A fitted model's guesses:

crystal & space group & system & theory & coherence contribution to lattice thermal conductivity in percent \\
\hline
Ga2Ge3Te5Ir5 & P1, triclinic & at 300 K & ML-r2SCAN & 1.4 \\
LaYCrO6 & P2/m, monoclinic & at 300 K & ML-r²SCAN+U & 23.2 \\
Al4Ga6Sb9P & I-4m2, tetragonal & at 300 K & ML-r²SCAN+rVV10 & 0.6 \\
BaSrVS4 & P21/m & at 300 K & ML-r²SCAN+rVV10 & 19.6 \\
Sr3SbN & P63/mmc, hexagonal & at 300 K & ML-r²SCAN+rVV10 & 5.1 \\
CuCoGeO4 & P4122 & at 300 K & ML-r²SCAN+U & 9.8 \\
Nd7O5(SeO3)4Cl3 & P-1 & at 300 K & ML-r2SCAN & 38.1 \\
B2SnO4F2 & Pnma, orthorhombic & at 300 K & ML-r2SCAN & 10.5 \\
BaLi2Ga2Cu3O8 & P1, triclinic & at 300 K & ML-r2SCAN & 14.9 \\
NbZnCr4BS11 & Ima2, orthorhombic & at 300 K & ML-r2SCAN & 3.6 \\
BaNi2(AsO4)2 & P-1, triclinic & at 300 K & ML-r²SCAN+U & 10.2 \\
BaSiN2 & P21/c, monoclinic & at 300 K & ML-r2SCAN & 6.5 \\